Learned estimates of DFT results for known or invented materials (not simulated directly):

ML-r²SCAN gives a largely disordered Ba3Nb gate electrode on amorphous Al2O3 (remark: a learned potential made the glass) an ideal work of separation with unrelaxed surfaces of 2.9 J/m2. ML-r²SCAN gives K2RhCl5 [P4/mmm] an effective mass (holes) of 2.9 m_0.